Values estimated by a neural network for real and hypothetical materials (not simulated directly):

Formula; Space group; Functional; Result
Fe2Mn3Nb4Pt9; I4mm; ML-DFT (r2SCAN); Im ε_inter at ħω = 5 eV 9.8
Al8P4PdRh12Zn7; P-42m; ML-DFT (r2SCAN); Young's modulus 183 GPa
ScSn5Ta5Zr4; R3m; ML-DFT (r2SCAN); transverse acoustic velocity 2.22 km/s
NaLiCeCl6; P-31c; ML-hybrid DFT (HSE06); estimated smallest same-k valence-to-conduction gap with SOC 3.06 eV